Machine-learning estimates, not calculations

Within ML-HSE06, Mn on C's site next to interstitial F in 4H-SiC [P63mc] (remark: shallow levels aren't counted) is found to have a +2/+1 level relative to the VBM of 0.88 eV.
Within ML-HSE06, Mg on Hf's site next to Ni on Hf's site in monoclinic HfO2 (remark: shallow levels aren't counted) is found to have a depth of the -3/-4 level below the CBM of 3.44 eV.